# Predictions of a model fitted to DFT for real and hypothetical materials (not simulated directly)

When Sb2TeSe2 (0001) covered by YGa2 (0001) is calculated with ML-r2SCAN+rVV10, the shortest interatomic distance across the interface is 3.0 Å. When BaHfN2 (001) covered by MgGeP2 (001) is calculated with ML-r2SCAN+rVV10, the shortest interatomic distance across the interface is 1.8 Å. When ZrS3 (001) covered by Cr5B3 (112) is calculated with ML-r2SCAN+rVV10, the shortest interatomic distance across the interface is 2.1 Å. When NaLuS2 (0001) covered by ZrNi3 (0001) is calculated with ML-r2SCAN+rVV10, the shortest interatomic distance across the interface is 2.8 Å. When Fm-3m Ag(100) on P-6m2 MoP(10-11) is calculated with ML-r2SCAN+rVV10, the shortest interatomic distance across the interface is 2.5 Å. When MgGeAs2 (001) covered by Rb2PtS2 (001) is calculated with ML-r2SCAN+rVV10, the shortest interatomic distance across the interface is 3.3 Å. We ran ML-r2SCAN+rVV10 on Sb2TeSe2 (0001) covered by Cu2HgSiSe4 (110) and found that its shortest interatomic distance across the interface is 2.9 Å. When KLaO2 (0001) covered by BaF2 (110) is calculated with ML-r2SCAN+rVV10, the shortest interatomic distance across the interface is 2.6 Å. We ran ML-r2SCAN+rVV10 on P63/mcm Zr5Al3C(10-10) on P6/mmm BaAg5(10-10) and found that its shortest interatomic distance across the interface is 2.6 Å. When As2Se3 (010) covered by GaO2H (100) is calculated with ML-r2SCAN+rVV10, the shortest interatomic distance across the interface is 2.9 Å. When R-3m CdCl2(0001) on P3121 AlAsO4(0001) is calculated with ML-r2SCAN+rVV10, the shortest interatomic distance across the interface is 2.8 Å. When BaAu2O4 (112) covered by TaS2 (0001) is calculated with ML-r2SCAN+rVV10, the shortest interatomic distance across the interface is 1.8 Å. We ran ML-r2SCAN+rVV10 on Ti3Al (10-10) covered by LaMg2 (110), lattice match 4 and found that its shortest interatomic distance across the interface is 2.8 Å. When CaO2 (001) covered by BaHI (001) is calculated with ML-r2SCAN+rVV10, the shortest interatomic distance across the interface is 3.1 Å. We ran ML-r2SCAN+rVV10 on F-43m SiGe(110) on P42/nmc HfO2(100) and found that its shortest interatomic distance across the interface is 1.7 Å. When FeAs2 (010) covered by tetragonal MoO2 (100) is calculated with ML-r2SCAN+rVV10, the shortest interatomic distance across the interface is 1.8 Å. When GaAs (100) covered by In (001) is calculated with ML-r2SCAN+rVV10, the shortest interatomic distance across the interface is 2.7 Å. When ZnGa2O4 (100) covered by Ag (111), lattice match 2 is calculated with ML-r2SCAN+rVV10, the shortest interatomic distance across the interface is 2.3 Å. When Pm-3m KMgF3(100) on F-43m AlP(110) is calculated with ML-r2SCAN+rVV10, the shortest interatomic distance across the interface is 1.8 Å. We ran ML-r2SCAN+rVV10 on trigonal GeO2 (10-11) covered by TiO2 (101) [I41/amd] and found that its shortest interatomic distance across the interface is 1.8 Å. We ran ML-r2SCAN+rVV10 on P21 HfZrO4(001) [ferroelectric hafnia (100)] on F-43m ZnTe(110) and found that its shortest interatomic distance across the interface is 2.0 Å. When Ga2Se3 (010) covered by BaAg2 (011) is calculated with ML-r2SCAN+rVV10, the shortest interatomic distance across the interface is 2.6 Å. When BaO (100) covered by ZrW2 (111) is calculated with ML-r2SCAN+rVV10, the shortest interatomic distance across the interface is 2.0 Å. When ε-GaSe (0001) covered by CuScO2 (10-10) is calculated with ML-r2SCAN+rVV10, the shortest interatomic distance across the interface is 3.1 Å. We ran ML-r2SCAN+rVV10 on ZrOS (110) covered by MoSe2 (0001) and found that its shortest interatomic distance across the interface is 3.1 Å. We ran ML-r2SCAN+rVV10 on CuBSe2 (110) covered by Lu2Sn2O7 (110) and found that its shortest interatomic distance across the interface is 1.5 Å. We ran ML-r2SCAN+rVV10 on C2/m Ni3Sn4(001) on Fd-3m La2Zr2O7(110) and found that its shortest interatomic distance across the interface is 1.9 Å. We ran ML-r2SCAN+rVV10 on Pnma Sr3SiO(010) on P-43m Cu3NbS4(110) and found that its shortest interatomic distance across the interface is 1.9 Å. When RbBr (100) covered by Fe3Si (111), lattice match 2 is calculated with ML-r2SCAN+rVV10, the shortest interatomic distance across the interface is 2.7 Å. When LaNi2 (111) covered by K2Se3 (110), lattice match 2 is calculated with ML-r2SCAN+rVV10, the shortest interatomic distance across the interface is 2.4 Å. When HgF2 (110) covered by In (101) is calculated with ML-r2SCAN+rVV10, the shortest interatomic distance across the interface is 2.1 Å. We ran ML-r2SCAN+rVV10 on R32 Ga7Te10(01-12) on Pbam Ca2SnO4(111) and found that its shortest interatomic distance across the interface is 1.9 Å.